Approximate values from a learned model for possibly hypothetical materials (not calculations).

We ran ML-r2SCAN+rVV10 on melt-quenched amorphous Y0.52Ta0.37Ti0.11O1.925 (remark: a learned potential made the glass) and found that its Young's modulus of elasticity is 110 GPa.
We ran ML-DFT-r2SCAN on Tc24Ru5 [I-43m, cubic] and found that its estimated energy band gap is 0.0 eV.
We ran ML-DFT-r2SCAN on Ti3MnPd13Pt [P-1, triclinic] and found that its estimated energy band gap is 0.0 eV.
When a H_i center in MgZnTe2 [P3m1, trigonal] (at the chemical potential limit most favorable to the defect) is calculated with ML-r2SCAN+rVV10 with HSE06 band edges (remark: further charges may be stable), the formation energy (E_F = E_g/2) is 1.8 eV.
We ran ML-DFT-r2SCAN on amorphous Si29H46Ga17N8 at 2.510 g/cm³ (remark: a learned potential made the glass) and found that its ε(0) is 14.
When Na3GaSiO5 [Pna2_1, orthorhombic] is calculated with ML-DFT-r2SCAN, the m_h* is 12 mₑ.
When BaMgS2 [Cm] is calculated with ML-DFT-HSE06, the estimated energy band gap is 3.1 eV.
When Fr2RbNdH6 [Fm-3m, cubic] is calculated with ML-DFT-r2SCAN, the shear modulus of elasticity is 10 GPa.